# Output of a DFT surrogate for known or invented materials

iron germanide/indium phosphide (100) Schottky contact by ML-r2SCAN meta-GGA → interface energy per unit area 1.34 J/m2
Ta5Sb4/silicon (100) Schottky contact by ML-r2SCAN meta-GGA → interface energy per unit area 1.11 J/m2
Zr2Pd on AlGaAs2(001) by ML-r2SCAN meta-GGA → interface energy per unit area -0.14 J/m2
Ni2Ga3/3C-SiC (100) Schottky contact by ML-r2SCAN meta-GGA → interface energy per unit area 1.82 J/m2
BePd/AlGaN2 (000-1) Schottky contact by ML-r2SCAN meta-GGA → interface energy per unit area 0.67 J/m2
CaSn3/InGaAs2 (110) Schottky contact by ML-r2SCAN meta-GGA → interface energy per unit area 0.02 J/m2
yttrium dicarbide/silicon (100) Schottky contact, with Ga segregation by ML-r2SCAN meta-GGA → interface energy per unit area 0.31 J/m2
zirconium carbide/N-terminated diamond (100) Schottky contact by ML-r2SCAN meta-GGA → interface energy per unit area 2.95 J/m2